Estimated by a model fitted to DFT

{"compound": "monoclinic HfO2", "space_group": "P21/c", "system": "C on O's site next to interstitial Na", "method": "estimated HSE06", "binding energy (positive if they attract) (C_O(+6) + Na_i(+1) → C_O–Na_i(+7)) [eV]": -1}